Within ML-DFT-r2SCAN, a neutral vacant Si site in BaFe2Si2 (space group No. 139) (silicon-rich environment) is found to have a formation energy of 2.5 eV.
Within ML-r2SCAN+rVV10, glassy Zn40S32Te28 (remark: a learned potential made the glass) is found to have a density of 4.6 g/cm³.
Within ML-r2SCAN+rVV10 with HSE06 band edges, an Ir(111) (Fm-3m)/SrCaGe(001) (Pnma) Schottky contact (remark: this method failed a lab check) is found to have an electron barrier of 0.6 eV.
amorphous Hf28Ge33Se39 was studied in ML-r2SCAN+rVV10 (remark: a learned potential made the glass), where its Young's modulus equals 61 GPa.
Y2Sc2Te3Se2S2 (space group C2/m) was studied in ML-DFT-r2SCAN, where its bulk modulus equals 37 GPa.
Within ML-DFT-r2SCAN, Mg2Se8W3 (space group No. 198) is found to have a shear modulus of 32 GPa.
Within ML-r2SCAN and r2SCAN+rVV10, SSc2Te2 (space group No. 2) is found to have an electronic permittivity of 10.
Within ML-DFT-r2SCAN, Cu8GaMg3TiZn5 (space group No. 160) is found to have a formation energy of -0.1 eV/atom.
Within ML-PBEsol + spin-orbit coupling, Al5La5Sn (space group No. 187) is found to have a phonon-limited resistivity at 300 K of 115 μΩ cm.
a Pt(111) (Fm-3m)/AlGa3N4(010) (Cm) [wurtzite (11-20)] Schottky contact was studied in ML-r2SCAN+rVV10 with HSE06 band edges (remark: this method failed a lab check), where its electron barrier equals 1.8 eV.
Within ML-r2SCAN+rVV10, bilayer NiTe (remark: this method failed a lab check) is found to have a work of separation of 0.61 J/m².
Within ML-BEEF-vdW, on RPBE's structures, the (110) surface of CLa2N3Zr4 (space group No. 65) is found to have an adsorption energy of O by BEEF-vdW of -3.1 eV.
Ba2Sb3 (space group No. 14) was studied in ML-r2SCAN+rVV10, where its hole mass equals 0.8 m_e.
Within ML-DFT-HSE06, the (010) surface of Ge2LaO10Y3 (space group No. 25) (from the bulk band edges) is found to have an ionization energy of 7.4 eV.
The (111) surface of MgO2V (space group No. 13) (from the bulk band edges) was studied in ML-DFT-HSE06, where its ionization energy equals 2.7 eV.
The (112) surface of As3In2K2 (space group No. 12) was studied in an ML model of the study of adsorption in HSE06+D4 (starting from r2SCAN+rVV10's structures), where its adsorption energy of S by HSE06+D4 equals -0.7 eV.